# Surrogate-model predictions for real and hypothetical materials

Calculations on the β-Al0.75In0.5Ga0.75O3/β-Al1.25In0.25Ga0.5O3 heterojunction, coherently strained to (−201)-oriented β-In0.25Ga1.75O3 with an ML model of a dielectric-dependent hybrid + SOC (remark: this method failed a lab check) yield a valence-band offset (β-Al0.75In0.5Ga0.75O3 minus β-Al1.25In0.25Ga0.5O3) of 0.37 eV.
With an ML model of a dielectric-dependent hybrid + SOC, we obtain for the Ba0.5Sr0.5Hf0.75Ti0.25O3/Ba0.5Pb0.5SnO3 heterojunction, coherently strained to (001)-oriented PrScO3 (remark: this method failed a lab check) a valence-band offset (Ba0.5Sr0.5Hf0.75Ti0.25O3 minus Ba0.5Pb0.5SnO3) of -0.27 eV.
With an ML model of a dielectric-dependent hybrid + SOC, we obtain for the KNbO3/Sr0.5Pb0.5TiO3 heterojunction, coherently strained to (001)-oriented BaSnO3 (remark: this method failed a lab check) a valence-band offset (KNbO3 minus Sr0.5Pb0.5TiO3) of -0.49 eV.
With an ML model of a dielectric-dependent hybrid + SOC, we obtain for the PbHf0.5Ti0.5O3/Ba0.5Sr0.5HfO3 heterojunction, coherently strained to (001)-oriented PbHf0.5Ti0.5O3 (remark: this method failed a lab check) a valence-band offset (PbHf0.5Ti0.5O3 minus Ba0.5Sr0.5HfO3) of 1.30 eV.
Calculations on PbHfO3/BaZrO3 on SrZr0.75Sn0.25O3(001) with an ML model of a dielectric-dependent hybrid + SOC (remark: this method failed a lab check) yield a valence-band offset (PbHfO3 minus BaZrO3) of 1.09 eV.
With an ML model of a dielectric-dependent hybrid + SOC, we obtain for the SrTiO3/PbSnO3 heterojunction, coherently strained to (001)-oriented SrZr0.5Sn0.5O3 (remark: this method failed a lab check) a valence-band offset (SrTiO3 minus PbSnO3) of -0.13 eV.
With an ML model of a dielectric-dependent hybrid + SOC, we obtain for the BaZr0.75Ti0.25O3/LaAl0.5Y0.5O3 heterojunction, coherently strained to (001)-oriented PbSnO3 (remark: this method failed a lab check) a valence-band offset (BaZr0.75Ti0.25O3 minus LaAl0.5Y0.5O3) of -0.16 eV.
Calculations on β-Al1.25In0.25Ga0.5O3/β-In0.25Ga1.75O3 on β-Al0.5Ga1.5O3(010) with an ML model of a dielectric-dependent hybrid + SOC (remark: this method failed a lab check) yield a valence-band offset (β-Al1.25In0.25Ga0.5O3 minus β-In0.25Ga1.75O3) of -0.12 eV.